Throughout this document, values are a machine-learned model's estimates of what the named functional would produce, not calculations or measurements. Some random noise has been added.

The surrogate r2SCAN segregation energy (minimum dopant energy over interface sites minus its energy within the semiconductor) for an interstitial Pt atom at the interface between Sb (arsenic type) and Si(110) (remark: an idealized interface) is about -0.8 eV.
Based on surrogate r2SCAN, the bulk-to-interface segregation energy for interstitial Ru at the interface of Si(001) with an overlayer of Pt₃Sn (relaxed from COD 1523555) (remark: an idealized interface) is estimated at -2.0 eV.
The surrogate r2SCAN segregation energy (dopant energy at the best interface site minus that inside the semiconductor) for H at an interstitial site at the interface between Ti₃Rh₅ and Si(111) (remark: an idealized interface) is -1.0 eV.
In the surrogate r2SCAN description of a single S atom replacing Si at the interface of Si(111) with an overlayer of MgPd (remark: an idealized interface), the best-site segregation energy (interface minus semiconductor interior) is about -1.8 eV.
